Note: every value here is a machine-learned estimate of the named method's result; none was calculated or measured. Some random noise has been added.

We consider a defect pair of Sn substituting for Si and an interstitial Zn atom in zinc-blende Si₀.₅Ge₀.₅ (compositionally ordered alloy), for which the surrogate HSE06 binding energy for neutral defects (isolated defects minus complex) is 0.34 eV.
Question: For the O-Ba pair (O_i–Ba_Ge) in zinc-blende Si0.5Ge0.5 (ordered alloy), what is the binding energy (positive if they attract) (between neutral defects) in surrogate HSE06? Answer: about 2.2 eV.
In this work, the full dissociation energy (cost of separating the cluster into a vacancy and individual dopants, all neutral) for a cluster of three C and one Al substituted next to a vacancy in diamond cubic Si (Fd-3m) at the surrogate HSE06 level is about 2.3 eV.
For the complex formed by substitutional La and substitutional Te in diamond cubic Si (Fd-3m, No. 227), the surrogate HSE06 complex binding energy (> 0 is attractive) for neutral pair from neutral constituents is about 2.54 eV.
Surrogate HSE06 | a complex of a substitutional Cu impurity and a substitutional Nb impurity in Ge | binding energy (neutral pair from neutral constituents, positive means attraction) | 1.32 eV
For a Cl substitutional paired with a H substitutional in α-Ge, the E$_{bind}$ for neutral defects (energy released on pairing) expected from surrogate HSE06 is 1.8 eV.
Density functional theory with surrogate HSE06 puts the Eb for neutral defects (energy cost of separating the pair) for Mg on Ge's site next to Pd on Si's site in zinc-blende SiGe (F-43m, an ordered alloy) at 1.9 eV.
With surrogate HSE06, the complex binding energy (positive = bound) for neutral defects for a substitutional Cu impurity neighboring the vanadium interstitial in Ge is about 2.3 eV.
Here the binding energy (neutral pair from neutral constituents, positive = bound) for the manganese-nitrogen pair (Mn_i–N_Ge) in zinc-blende SiGe (F-43m, an ordered alloy) is given by surrogate HSE06 as 1.81 eV.
Based on surrogate HSE06, the binding energy of the complex (positive means attraction) for neutral defects for the boron-carbon pair (Bᵢ–C_Si) in zinc blende SiGe (an ordered alloy) is estimated at about 2.1 eV.
Turning to the complex formed when an extra vanadium atom between lattice sites joins a vacancy decorated with three Ga on adjacent substitutional sites in diamond cubic Si (Fd3̄m) (remark: all defects neutral), the surrogate HSE06 incremental interstitial binding energy amounts to 2.16 eV.
For the E_bind (energy cost of separating the pair) for neutral defects of In on the Si site complexed with Au in an interstitial position in zincblende Si0.5Ge0.5 (F-43m, No. 216, modeled as an ordered alloy), surrogate HSE06 yields 0.82 eV.
Entry for the defect in diamond-cubic Ge (Fd-3m) made by adding an interstitial nitrogen atom to a vacancy whose nearest neighbours include four Sn: surrogate HSE06 interstitial trapping energy (energy before capture minus energy after, neutral charge states throughout) = 3.2 eV.
System: a single fluorine interstitial added to the vacancy-dopant cluster Sn2V in germanium; functional: surrogate HSE06; attachment energy (one extra neutral interstitial joining a neutral cluster, positive if bound): 1.7 eV.
The pairing energy (neutral pair from neutral constituents, positive = bound) obtained with surrogate HSE06 for Mn<sub>Ge</sub>-Hf<sub>Ge</sub> in diamond-cubic Ge (Fd-3m) is 1.1 eV.
